Machine-learning estimates for known or invented materials (not calculations):

Calculations on AuSbSe (#8) with ML-r²SCAN+rVV10 yield a modulus of rigidity (G) of 18.7 GPa.
With ML-r2SCAN, we obtain for the (100) surface of T2-B2Nb5Si a specific surface energy of 3.05 J m⁻².
Calculations on CaAl3C2N (C2) with ML-r2SCAN yield a predicted energy gap of 1.45 eV.
Calculations on Al3GaN4 (#164) with ML-HSE06 yield an electronic dielectric constant of 4.35.
With ML-HSE06, we obtain for the (100) surface of GeInLiSe4 (#82) (from the bulk band edges) an E_vac − E_VBM of 6.98 eV.
Calculations on B2H8NaRb (#58) with ML-r2SCAN yield a K_0 of 14.3 GPa.
With ML-r2SCAN, we obtain for BaO6Rb4Sr3 (#60) (at T = 300 K) an isotope-pure lattice thermal conductivity (LTC) of 1.33 W/mK.
Calculations on In3Al3C2O5 (P-42c) with ML-r2SCAN (remark: without LO-TO splitting) yield a highest optical phonon frequency at Γ of 879 cm^-1.
Calculations on MnZn6Sn3Se13 (Pmmm) with ML-r²SCAN+rVV10 yield a direction-averaged phonon thermal conductivity of the isotopically pure crystal at 300 K from the Boltzmann transport equation with r2SCAN of 4.1 W/mK.
With ML-r²SCAN+rVV10, we obtain for Ir(111) on SrSnO3(001) (orthorhombic perovskite structure) (remark: this method failed a lab check) a reversible work per unit area to separate the interface into two free surfaces of 1.86 J m⁻².
With an ML model of a dielectric-dependent hybrid+SOC, we obtain for Ba0.5Pb0.5SnO3/PbHf0.25Ti0.75O3 on NdScO3(001) (remark: this method failed a lab check) a conduction-band edge of PbHf0.25Ti0.75O3 above that of Ba0.5Pb0.5SnO3 of 0.16 eV.
With ML-r²SCAN+rVV10 with HSE06 band edges, we obtain for zircon-type zirconium silicate (110) on cubic gallium arsenide (111)A, coincidence cell 3 a valence-band edge of ZrSiO4 above that of GaAs of -4.81 eV.
Calculations on Sb in Ti at 600 K with ML-r2SCAN yield a Gibbs energy of GB segregation of -0.31 eV.
With ML-HSE06, on the structure from r²SCAN+U, we obtain for Dy6O36Pr17Y (#1) an ε_∞ (HSE06) of 3.70.
With ML-HSE06, we obtain for the (10-12) surface of AlBBaF2O3 (#190) (from the bulk band edges) an E_vac − E_VBM of 8.87 eV.
Calculations on W–Ba–O–N glass (23.9 at.% W, 5.6 at.% Ba, 57.1 at.% O and 13.4 at.% N) with ML-r²SCAN+rVV10 (remark: a learned potential made the glass) yield a formation energy E_f of -2.19 eV/atom.
With ML-r2SCAN, we obtain for La6Bi5Sb5O24 (Cm) a modulus of rigidity (G) of 33.0 GPa.
Calculations on the (22-1) surface of MoO5Sn (#9) with ML-r2SCAN yield a specific surface energy of 0.79 J m⁻².
With ML-r2SCAN, we obtain for the (001) surface of LiHCO3 (#14) an E_vac − E_VBM of 7.19 eV.
With ML-r²SCAN+U, we obtain for RbHf(SO4)2·H2O (P21/c) a predicted energy gap of 4.76 eV.
With ML-r²SCAN+rVV10, we obtain for amorphous magnesium zirconium oxide (Mg0.62Zr0.38O1.38) (remark: a learned potential made the glass) a formation energy E_f of -3.25 eV/atom.
Calculations on Ca2Zn3Al4Sn (P-4m2) with ML-r2SCAN yield a predicted energy gap of 0.00 eV.
Calculations on amorphous In-As-Si (18 at.% As and 17 at.% Si, balance In) with ML-r²SCAN+rVV10 (remark: a learned potential made the glass) yield a formation energy E_f of 0.01 eV/atom.
Calculations on P-4m2 Si3Ge(210) [diamond structure (310)] on R-3c IrF3(01-12) with ML-r²SCAN+rVV10 (remark: this method failed a lab check) yield a work per unit area to separate the interface into two free surfaces of 2.54 J m⁻².